Surrogate-model predictions

Q: What does ML-estimated r²SCAN+rVV10 give for a fcc Rh(100)/orthorhombic GeSe(100) junction (remark: this method failed a lab check: work of separation)?
A: The work of separation is 2.75 J/m².

Task: estimate the ML-estimated r²SCAN+rVV10 result for a film of Pd(111) on Si-terminated W5Si3-structured Mo5Si3(110) (remark: this method has passed no lab check, and failed one on pairs that react).
Answer: work of separation 4.2 J/m²

Task: estimate the ML-estimated r²SCAN+rVV10 result for an ε-GaSe(0001)/orthorhombic InGaN2(110) [wurtzite (10-10)] junction.
Answer: work of separation 0.44 J/m²

Task: estimate the ML-estimated r²SCAN+rVV10 result for I4/mmm Th2N2Te(101) on I4/mcm BaTe2(112).
Answer: work of separation 0.83 J/m²

Q: What does ML-estimated r²SCAN+rVV10 give for an ε-Cu15Si4(100)/trigonal CaIr2P2(10-10) junction (remark: this method failed a lab check: work of separation)?
A: The work of separation is 2.08 J/m².

Q: What does ML-estimated r²SCAN+rVV10 give for a cubic TaC(100)/cubic LiZn(100) junction?
A: The work of separation is 2.15 J/m².

Task: estimate the ML-estimated r²SCAN+rVV10 result for a cubic NiMnSb(110)/rhombohedral Cs2O(0001) junction (remark: this method failed a lab check: work of separation).
Answer: work of separation 0.43 J/m²

Task: estimate the ML-estimated r²SCAN+rVV10 result for a hexagonal Ru(10-10)/B2 TiTc(100) junction.
Answer: work of separation 5.51 J/m²